an ML model of the study of a defect (r2SCAN, against HSE06's band edges) predicts that Cr on Bi's site in SrBi2Nb2O9 [Cmc21] (remark: further charges may be stable) has an E_form (mid-gap Fermi level, growth conditions favoring the defect) of 1.46 eV.
an ML model of the study of a defect (r2SCAN+rVV10, against HSE06's band edges) gives interstitial In in Sn2O3 [R-3] (remark: further charges may be stable) an E_form (mid-gap Fermi level, growth conditions favoring the defect) of 2.43 eV.
an ML model of the study of a defect (r2SCAN, against HSE06's band edges) predicts that the Ir_i defect in GeHf3O8 [#215] (remark: further charges may be stable) has an E_form (mid-gap Fermi level, growth conditions favoring the defect) of 6.79 eV.
ML-r2SCAN+rVV10 with HSE06 band edges gives Li vacancy in Li2In2AlGe2As [Cc] (in the growth that favours it most) (remark: further charges may be stable) a formation energy for E_F in the middle of the band gap of 0.21 eV.
ML-r2SCAN+rVV10 with HSE06 band edges predicts that the S_Sb defect in PS4Sb [#2] (under the most favorable growth conditions for the defect) (remark: further charges may be stable) has a formation energy for E_F in the middle of the band gap of 0.49 eV.
ML-r2SCAN+rVV10 with HSE06 band edges predicts that Bi-site vanadium in Bi2SSe2 [#160] (under the most favorable growth conditions for the defect) (remark: further charges may be stable) has a formation energy for E_F in the middle of the band gap of 0.84 eV.
an ML model of the study of a defect (r2SCAN, against HSE06's band edges) predicts that the Cu_i defect in In4O12Sn3 [#2] (remark: further charges may be stable) has an E_form (mid-gap Fermi level, growth conditions favoring the defect) of -0.01 eV.
ML-r2SCAN with HSE06 band edges predicts that Ba vacancy in BaSn2O3 [Pnma] (in the growth that favours it most) (remark: further charges may be stable) has a formation energy for E_F in the middle of the band gap of 1.56 eV.
ML-r2SCAN with HSE06 band edges predicts that the F_S defect in Al5As6Ga5S3Se3 [#10] (under the most favorable growth conditions for the defect) (remark: further charges may be stable) has a formation energy for E_F in the middle of the band gap of 1.40 eV.
an ML model of the study of a defect (r2SCAN+rVV10, against HSE06's band edges) predicts that the Bi_O defect in brownmillerite Al2Ca2O5 (remark: further charges may be stable) has an E_form (mid-gap Fermi level, growth conditions favoring the defect) of 4.54 eV.
ML-r2SCAN with HSE06 band edges predicts that C on N's site in Cs2Mg14V7H5N22 [P213] (in the growth that favours it most) (remark: further charges may be stable) has a formation energy for E_F in the middle of the band gap of 1.96 eV.
ML-r2SCAN with HSE06 band edges gives the N_S defect in CdCu2SSe3Sn [#8] (under the most favorable growth conditions for the defect) (remark: further charges may be stable) a formation energy for E_F in the middle of the band gap of 2.93 eV.